MgCl2 (0001) grown on MgAl2C2 (0001) by ML-r²SCAN+rVV10 with HSE06 band edges -> valence band offset (MgCl2 relative to MgAl2C2) -5.04 eV